SbB2O3F3 (P2_1) by ML-r²SCAN => polaronic hole mass 8 m_0
ZnGaAlTe4 (P-1) by ML-r²SCAN+rVV10 and r²SCAN => stabilisation energy of the electron polaron 12 meV
Ba3In3SiGe2H3 (P3m1) by ML-r²SCAN => hole effective mass along [001] 1.3 m_0
Ca2Sr2SbAsO (I4mm) by ML-r²SCAN+rVV10 shifted to the HSE06 gap => predicted absorption onset relative to the band gap 0.04 eV